Learned estimates of DFT results for known or invented materials.

Formula  Space group  Theory  Result
amorphous 89.7SiO2–7.2MgO–3.1Ta2O5 (mol%)  -  an ML model of a learned potential  density 2.53 g/cm³
monoclinic Ag3Y2P4(100) slab  P2_1/c, #14  ML-r2SCAN meta-GGA  work function 4.46 eV